Values estimated by a neural network.

ML-r2SCAN with HSE06 band edges run on orthorhombic TiSn3O8 (Immm), Fe_Sn defect, under the most favorable growth conditions for the defect (remark: further charges may be stable) finished: formation energy with the Fermi level at midgap = 0.87 eV